Learned estimates of DFT results for known or invented materials (not calculations)

ML-r²SCAN+U run on Na2ZnMn2O6 (space group C2/m, #12) finished: electron effective mass = 2.64 mₑ
ML-r²SCAN+U run on Fr2KFeMoF9 (space group Fm-3m, #225) finished: electron effective mass = 20.8 mₑ
ML-r²SCAN+rVV10 run on Ba2TiGe7O18 (space group Cm, #8) finished: electron effective mass = 1.76 mₑ
ML-r²SCAN+U+rVV10 run on Cs2Lu6MnCuTe2Br20 (space group Fdd2) finished: electron effective mass = 4.3 mₑ